All results below come from a machine-learned surrogate that estimates what the named method would give; none is a calculation or measurement. Some random noise has been added.

In ML-predicted HSE06, the pair binding strength (energy by which the neutral pair lies below its separate neutral constituents) associated with Y substituting for Ge immediately neighbouring a single Ca atom replacing Ge in Ge is 2.5 eV.
For the nearest-neighbour configuration of Pt on the In sublattice and an extra Cl atom between lattice sites in InP (F-43m) (remark: all defects neutral), the defect-pair binding energy at the ML-predicted HSE06 level of theory is 0.5 eV.
With exchange and correlation described by ML-predicted r2SCAN+rVV10, the relaxed film-substrate work of separation for the V(110)-on-paratellurite-type TeO2(101) interface carrying C impurities at 1.0e15 cm⁻² (remark: this method failed a lab check: a work of adhesion's change between two substrates) is 1.22 J/m².
For a system consisting of Te substituting for Ge where Ru meets Ge(110) (remark: an idealized interface), the ML-predicted r2SCAN interfacial segregation energy (energy at the preferred interface site, taking the semiconductor interior as zero) is -2.5 eV.
Estimated binding energy (drop in energy from two distant neutral defects to one neutral pair) for the nearest-neighbour pair of Cd on a host lattice site and substitutional Pd on the Si site in Si (ML-predicted HSE06): 0.8 eV.
Question: For Cr(110) deposited over 6.9e14 atoms/cm² of O on rock salt-type TaN(001) (remark: not checked against measurements), what is the relaxed separation energy per unit area in ML-predicted r2SCAN? Answer: 2.28 J/m2.
The ML-predicted HSE06 prediction for the pair binding energy of the Ga-on-Y substitution with a single O vacancy as its nearest neighbour in bixbyite Y2O3 (remark: all defects neutral) is about 1.4 eV.
Note on the nearest-neighbour pair of substitutional Zr and substitutional In in Ge (Fd-3m): neutral-pair binding energy with ML-predicted HSE06 is -0.13 eV.
In the ML-predicted r2SCAN+rVV10 description of Pt(111) bonded to Ga-ended 211 MAX-type Ti2GaC(0001) with 0.56 ML of Al in between (remark: this method has passed no lab check, and failed one on pairs that react), the relaxed work of separation (cost per unit area of detaching the film, with the impurity on the more favourable face) is 2.8 J/m2.
